Neural-network predictions for known or invented materials (not simulated directly)

[ML-r2SCAN with HSE06 band edges] WP2/ZnO(000-1) interface (remark: this method failed a lab check): electron barrier = 0.43 eV